formula	space group	method	volume dependence of the magnetic moment, ∂ln m/∂ln V
Sc4Co2CuGa	R-3m	ML-r2SCAN	1.34
Cu$_{8}$LaCa$_{3}$	R3m	ML-r2SCAN	1.38
CoBi2F8	C2/m	ML-r2SCAN+U+rVV10	-0.02
NiIr$_{3}$Mg$_{2}$Te$_{8}$	Pca2$_{1}$	ML-r2SCAN	2.97
Cu2Hg2OF6	Fd-3m	ML-r2SCAN	0.01
Fe$_{6}$Co$_{7}$Si$_{4}$Pd$_{10}$	Fmm2	ML-r2SCAN	0.45
GaPt$_{6}$Mo	P4/mmm	ML-r2SCAN	1.23
VCo$_{3}$Se$_{4}$	P-43m	ML-r2SCAN	0.44
Ca2AlVO5	Pnn2	ML-r2SCAN+U	0.15
Au$_{5}$Ni	Cmmm	ML-r2SCAN	4.30
Ce$_{3}$Ga$_{2}$GeRh$_{3}$	Pnma	ML-r2SCAN	1.96
PdCr$_{2}$ZnO$_{6}$	R3	ML-r2SCAN+U	0.30
AlFeNi$_{2}$Sc$_{4}$	R-3m	ML-r2SCAN	2.18
Pd$_{2}$IrRh	R3m	ML-r2SCAN	7.57
CoRu$_{2}$Sc	Cmcm	ML-r2SCAN	1.61
BeIrSr	P4/nmm	ML-r2SCAN+rVV10	-0.59